1. Cu2InScO4 [No. 164], In_{Cu}: ML-HSE06 hybrid DFT (remark: further charges may be stable) charge-state transition level (0/1+) referenced to the VBM 1.29 eV
2. TbMg (110) (Pm-3m) deposited on TiO2 (100) (P4_2/mnm): ML-r2SCAN+rVV10 with HSE06 band edges (remark: this method failed a lab check; 4f levels left out) n-type Schottky barrier height 0.46 eV
3. Sc2CoSb3 [No. 141]: ML-r2SCAN meta-GGA predicted band-gap energy 0.00 eV
4. Tm2Cu4Si3Ge [No. 139]: ML-r2SCAN+rVV10 modulus of elasticity in shear 73 GPa
5. CaS [No. 225], H_{i}, in the growth that favours it most: ML-r2SCAN with HSE06 band edges (remark: further charges may be stable) ΔHf (EF = E_VBM + Eg/2) 2.01 eV
6. Cs4KRbSc2F12 [No. 2]: ML-r2SCAN meta-GGA optical dielectric constant 2.18
7. a-SiO2/(Ti,Ho)Ox/a-HfO2 (Ti:Ho = 75:25 in the interlayer): ML-r2SCAN meta-GGA (remark: a learned potential made the glass; this method failed a lab check; the HfO2 is largely crystalline) gate threshold voltage shift -0.111 V
8. Mg3CaO4 [No. 166]: ML-r2SCAN meta-GGA (remark: without LO-TO splitting) highest Γ-point phonon frequency 624 cm^-1
9. CaSi(BO3)2 [No. 148], Al_{Si}: ML-r2SCAN with HSE06 band edges (remark: further charges may be stable) charge-state transition level (1-/0) referenced to the VBM 1.73 eV
10. P4mm BaTiO3(100) on I4/m Ga2Te5(121): ML-r2SCAN+rVV10 with HSE06 band edges Ev(BaTiO3) - Ev(Ga2Te5) -2.16 eV
11. NaHSO4 [P21/c]: ML-r2SCAN meta-GGA (remark: without LO-TO splitting) highest Γ-point phonon frequency 3182 cm^-1
12. ZnPtO3 [No. 12]: ML-HSE06 hybrid DFT optical dielectric constant 5.37
13. Mn in the Au matrix (T = 500 K): ML-r2SCAN meta-GGA intergranular segregation free energy -0.05 eV
14. ScAl2B6 [P6/mmm]: ML-DFT (PBEsol) ρ(300 K) 6.9 μΩ cm
15. Ti5Rh4Br [P4/mmm]: ML-r2SCAN meta-GGA modulus of elasticity in shear 41.9 GPa
16. amorphous iron-tantalum-boron-phosphorus alloy (84 at.% Fe, 7 at.% Ta, 4 at.% B and 5 at.% P): ML-r2SCAN meta-GGA (remark: a learned potential made the glass) energy of formation 0.06 eV atom⁻¹
17. a-SiTe3: ML-r2SCAN meta-GGA (remark: a learned potential made the glass) mass per unit volume 4.75 g/cm^3
18. TiZn3 on Si(111): ML-r2SCAN with HSE06 band edges (remark: this method failed a lab check) n-type Schottky barrier height 0.34 eV
19. InxGa1−xAs (x = 0.0625)/HgxZn1−xS (x = 0.375), pseudomorphic on GaAs(001): ML-HSE06+SOC (remark: this method failed a lab check) Ev(In0.0625Ga0.9375As) - Ev(Hg0.375Zn0.625S) 1.05 eV
20. P213 CoSi(111) on P-3m1 CaMg2As2(0001): ML-r2SCAN+rVV10 (remark: this method failed a lab check) work of separation 1.98 J/m^2
21. Nd2Y2SnGeS10 [No. 4], (100) slab: ML-r2SCAN meta-GGA (remark: 4f levels left out) ionisation energy 5.87 eV
22. YBiGeS4 [No. 4], Al_{Y}, in the growth that favours it most: ML-r2SCAN+rVV10 with HSE06 band edges (remark: further charges may be stable) ΔHf (EF = E_VBM + Eg/2) 0.94 eV
23. BaNb2Ge2 [No. 139]: ML-r2SCAN meta-GGA (remark: without LO-TO splitting) highest Γ-point phonon frequency 249 cm^-1
24. amorphous indium-germanium-tellurium (3 at.% In, 17 at.% Ge and 80 at.% Te): ML-r2SCAN meta-GGA (remark: a learned potential made the glass) static dielectric constant 30.5